ML estimates:

ML-r2SCAN with HSE06 band edges predicts that Zr on Y's site in Y3CuGeSe7 [P63] (in the growth that favours it most) (remark: further charges may be stable) has a midgap formation energy of 0.89 eV.